About these data: all values are estimated by a machine-learned model of the named method and are neither calculated nor measured. Some random noise has been added.

For the Pt(001)/SrMoO4(112) (scheelite structure) boundary decorated with 4.6e14 atoms/cm² of S (remark: not checked against measurements), the interfacial work of separation (both surfaces relaxed, impurity retained by the one that binds it more strongly) expected from ML-predicted r2SCAN is about 0.1 J/m2.
Note that the ML-predicted r2SCAN relaxed interfacial work of separation for an interface holding 0.60 ML of F between Sn(100) and β-gallia-type Al2O3(100) (remark: not checked against measurements) is 0.08 J/m².
If ML-predicted r2SCAN is used for the K(110)/TaN-ended tungsten carbide-type TaN(10-11) junction incorporating F at 2.67 monolayer coverage (remark: not checked against measurements), the resulting work of separation is 0.1 J/m².
Evaluating the relaxed separation work (lower of the values for leaving the impurity on the film or on the substrate) for the Ag(111)/MoB(110) (α-MoB structure) interface after the addition of an amount of H equivalent to 0.67 ML (remark: not checked against measurements) with ML-predicted r2SCAN gives about 1.1 J/m².
Result for a layer of TiN(001) on a substrate of β-YF3-type YF3(010) with 9.9 atoms of H per square nanometre sandwiched between them (remark: not checked against measurements), ML-predicted r2SCAN level, relaxed adhesion energy (work per area to split the interface, minimized over which surface keeps the impurity): about 0.4 J/m2.
The ML-predicted r2SCAN+rVV10 value of the interfacial work of separation for Cu3Au(111) on tetragonal zirconia-type ZrO2(101) with 3.7 Cl atoms per square nanometre where the two meet (remark: this method failed a lab check: a work of adhesion's change between two substrates) is 0.6 J/m².
When an interface holding an amount of C equivalent to 0.38 ML between Au(111) and TaSi2(11-21) (C40 structure) (remark: not checked against measurements) is treated with ML-predicted r2SCAN, the work of adhesion (energy per area to part the interface into relaxed surfaces, leaving the impurity where the energy is lower) is about 1.4 J/m².
With the ML-predicted r2SCAN+rVV10 functional, the separation energy per unit area (after relaxation, impurity kept on the side that minimizes the energy) for the Cr(110)/WB(112) (α-MoB structure) interface after the addition of an amount of B equivalent to 0.83 ML (remark: this method has passed no lab check, and failed one on pairs that react) works out to 3.4 J/m2.
As for Au(001) on rock salt-type TaC(001) with 1.3e15 H atoms per square centimetre trapped beneath the film (remark: this method has passed no lab check, and failed one on pairs that react), the relaxed interfacial work of separation with ML-predicted r2SCAN+rVV10 comes out at about 1.54 J/m².
In ML-predicted r2SCAN, the relaxed separation energy per unit area associated with the Ag(111)/MoB2(01-12) (rhombohedral MoB2 structure) interface after the addition of F at 0.42 monolayer coverage (remark: not checked against measurements) is 0.4 J/m2.
The work of adhesion (energy per area to part the interface into relaxed surfaces, leaving the impurity where the energy is lower) for the interface between Bi(0001) and La2O3(0001) (A-type sesquioxide structure) containing Al at a coverage of 3/4 ML (remark: not checked against measurements), according to ML-predicted r2SCAN, is 0.6 J/m2.
For the interface between W(110) and C-ended W2C(110) (ζ-Fe2N structure) containing an amount of S equivalent to 0.55 ML (remark: not checked against measurements), the ML-predicted r2SCAN relaxed separation work (lower of the values for leaving the impurity on the film or on the substrate) is 0.60 J/m².
Next is N-ended Ta2N(-12-11) (ε-Fe2N structure) covered first with Cl at 11.8 atoms per nm² and then with Nb(110) (remark: not checked against measurements), where ML-predicted r2SCAN puts the relaxed separation work (lower of the values for leaving the impurity on the film or on the substrate) at about 0.9 J/m².
ML-predicted r2SCAN puts the relaxed separation work for the Au(111)/C49-type TiSi2(001) interface with P at 1/2 monolayer coverage (remark: not checked against measurements) at 1.0 J/m2.
For V(110)/TeO2(101) (paratellurite structure) with 0.50 ML of Ti between film and substrate (remark: this method failed a lab check: a work of adhesion's change between two substrates), the ML-predicted r2SCAN+rVV10 relaxed film-substrate work of separation is 0.7 J/m².
